Properties predicted by machine learning for known or invented materials (not simulated directly).

With ML-r²SCAN+rVV10, we obtain for HfRhZn2 in I4/mmm, tetragonal a G-modulus of 52 GPa.
With ML-HSE, we obtain for Li2NiSn(PO4)2 in P2_1/m, monoclinic a predicted bandgap energy of 4.12 eV.
Calculations on Pr_Zn in ordered ZnSn0.5Si0.5N2 in Pmn2_1, orthorhombic with ML-HSE (remark: further charges may be stable; 4f levels left out) yield a (+1/0) charge transition level above the VBM of 2.53 eV.
Calculations on the Ag2BaGeS4 (110)/ScPdSb (110) interface with ML-r²SCAN+rVV10 (remark: this method failed a lab check) yield a work of separation per unit area of 1.26 J/m².
Calculations on a (001) slab of BaZr4O9 in Pmmn, orthorhombic with ML-r²SCAN yield a surface formation energy of 1.01 J/m².
Calculations on a-MgGaOx (Mg:Ga = 73:27) with an ML model of a learned potential yield a mass density (ρ) of 3.37 g cm⁻³.
With ML-r²SCAN, we obtain for Cu3BeS4 in I-42m an incompressibility of 93 GPa.
Calculations on monolayer PbI2 on Re(0001) with ML-r²SCAN+rVV10 yield a work per unit area to rigidly separate the interface of 0.68 J/m².
With ML-r²SCAN, we obtain for Sc4ZnMo3Rh4 in P4_2/mcm, tetragonal an unscreened plasma frequency of 3.64 eV.
Calculations on calcium phosphide in C2/m, monoclinic with ML-r²SCAN yield a low-frequency dielectric constant of 15.2.
Calculations on amorphous Si82Y14Ta4 oxide with an ML model of a learned potential yield a mass density (ρ) of 2.77 g cm⁻³.
Calculations on the NbIr (110)/Ba3TiS5 (001) interface with ML-r²SCAN+rVV10 (remark: this method failed a lab check) yield a work of separation per unit area of 1.52 J/m².
Calculations on a (110) slab of Mg3SbP in Pm-3m, cubic with ML-r²SCAN+rVV10 yield an ionization energy of 3.64 eV.
With ML-r²SCAN, we obtain for a-BHfOx (B:Hf = 69:31) (remark: a learned potential made the glass) a static k value of 7.6.
With an ML model of a dielectric-dependent hybrid + spin-orbit coupling, we obtain for β-Al1.5Ga0.5O3/β-Al0.25In0.25Ga1.5O3 on β-Al0.75Ga1.25O3(−201) (remark: this method failed a lab check) a hole barrier from β-Al1.5Ga0.5O3 into β-Al0.25In0.25Ga1.5O3 of -0.56 eV.
Calculations on amorphous Al44Zr36Si17Cu3 oxide with ML-r²SCAN with HSE06's shift (remark: a learned potential made the glass; this method failed a lab check) yield a predicted Eg (Tauc) of 5.33 eV.